Estimates, from a fitted model

Columns: ML-estimated elastic constant C44 [GPa]; ML-estimated volume per atom [Å³ per atom]; ML-estimated thermal conductivity κ [W/(m K)]
Zn₀.₉₂Co₀.₀₈O is 46, 11.89, 11.7
Mg₂Ta₂Nb₂Pb₃O₁₅ is 67, 12.93, 1.12
CaYbSi₂Al₂O₂N₅ is 90, 11.78, 6.1
YbAl₄.₆₁₅Ga₄.₆₁₅Ni₃ is 64, 15.62, 22.9
CoF (#139) is 37, 11.51, 12.6
Pm-3m Al0.8Mn5.82Li0.5W0.88 is 90, 13.26, 6.9
I41/amd YbAsS4 is 22, 23.0, 2.15
K3LiMo2O8 is 15, 16.86, 1.67
In₅Pd₃ is 39, 19.58, 63
V₀.₁₃Ni₀.₈₇ is 130, 11.06, 32.7
Fe0.9Ni0.1 is 110, 11.92, 54
Al23Ni54Sn23 is 76, 13.89, 33.5
ZrP₆ is 24, 18.19, 5.8
V₀.₉Cr₀.₁ is 35, 13.61, 24.7
LuPd₂B₂C is 49, 12.23, 15.1
HfC0.182N0.728 is 160, 11.81, 49.4
Sr2Be2CoF11 is 25, 12.34, 1.62
In₀.₈₅Ga₀.₁₅As is 38, 27.1, 7.9
S₀.₈₅Se₀.₁₅F₆ is 2.4, 13.73, 1.28
Ti(WO₄)₂ is 29, 16.56, 3.70
La1.91Sr0.09CuO4 is 65, 13.79, 3.24
V₀.₉₇Mn₀.₀₃ is 36, 13.73, 32.4
SbAg₂ is 17, 20.4, 25.3
Mg₀.₉₇Zn₀.₀₃O₂H₂ (#164) is 23, 8.20, 13.5
TeNi₀.₅Nb₀.₅Ti is 51, 19.62, 3.43
Si₀.₀₉Ge₀.₉₁O₂ is 44, 12.73, 8.6
TeIr2F12 is 14, 14.27, 1.36
LiI0.95Br0.05 is 14, 27.0, 0.95
GaP₂OsPd is 62, 15.17, 6.9
GdSbO₄ is 66, 13.14, 5.7
Si₃O₄ (#176) is 37, 12.91, 9.1
HfP₁₂ is 24, 19.63, 4.17